At the ML-r2SCAN level, Er on CdTe(110) shows an interfacial energy of -1.89 J/m². According to ML-r2SCAN, InAlP$_2$(110) contacted by Zr$_2$Ni has an interfacial energy of -0.74 J/m². At the ML-r2SCAN level, Ni3Si on 6H-SiC(000-1) shows an interfacial energy of 1.54 J/m². According to ML-r2SCAN, La2Sn5 on H-terminated diamond(110) has an interfacial energy of -0.32 J/m².